formula	functional	remark	result
amorphous B2Pd2O7 on GaN	ML-r2SCAN with hybrid band edges	a learned potential made the glass; this method failed a lab check	electron tunneling barrier 0.81 eV
Ti2Ga3 on GaN(0001)	ML-r2SCAN with HSE06 band edges	this method failed a lab check	Schottky barrier height for electrons 0.45 eV